Crystal, Symmetry, Method, Result
rubidium magnesium plutonium oxide Rb4MgPu3O12, "Im-3m, #229", ML-r²SCAN, effective mass of holes 2.59 m₀
LiAl(NH2)4, "Amm2, #38", ML-r2SCAN+rVV10, effective mass of holes 3.03 m₀
cesium scandium neptunium sulfide Cs2Sc2NpS6, "C2/m, #12", ML-r2SCAN+rVV10, effective mass of holes 11.5 m₀
Li2CdAsO3N, "Pmn21, #31", "an ML model of a calculation of effective masses (r2SCAN on HSE06's structure, without spin-orbit coupling)", average effective mass of holes 3.5 m₀
K4Cu3(HAsO4)2(AsO4)2, P21/c, ML-r²SCAN, effective mass of holes 18.7 m₀
strontium scandium selenide SrSc2Se4, "Pnma, #62", ML-r2SCAN+rVV10, effective mass of holes 0.60 m₀
RbBaSnNbO6, F-43m, ML-r²SCAN, effective mass of holes 2.29 m₀
Ba8LaY7Cu8O24, "Pnma, #62", ML-r²SCAN, effective mass of holes 10.8 m₀